Properties predicted by machine learning for materials that may not exist

[ML-r2SCAN+rVV10] amorphous 55ZnO–45SnO2 (mol%) (remark: a learned potential made the glass): density ρ = 6.21 g cm⁻³
[ML-HSE06 hybrid DFT] Al1 Eu1 O4 Y1 (No. 107): predicted E_gap = 1.55 eV